Approximate values from a learned model for real and hypothetical materials (not calculations):

Mg32C15Se (space group Im-3m) was studied in ML-HSE06 hybrid DFT, where its estimated band gap equals 0.39 eV.

Ba3BiO3Cl3 (space group Pnma) was studied in ML-HSE06 hybrid DFT, where its estimated band gap equals 5.18 eV.

Within ML-HSEsol, Gd2IrO5 (space group Pnma) is found to have an estimated band gap of 1.35 eV.

Within ML-HSE06 hybrid DFT, CsIBr4 (space group R-3m) is found to have an estimated band gap of 2.67 eV.